A fitted model's guesses for possibly hypothetical materials (not calculations):

According to ML-r²SCAN+rVV10, GaGeS5N (space group P-31m) has a Debye temperature θD from the average phonon frequency of 530 K.